intermetallic Zn3Co5Bi12Au3 (space group Pm) by ML-r2SCAN+rVV10 -> enthalpy of formation 0.09 eV atom⁻¹
Ba2ErV3O11 (space group P21/c) by ML-r2SCAN+U -> enthalpy of formation -3.07 eV atom⁻¹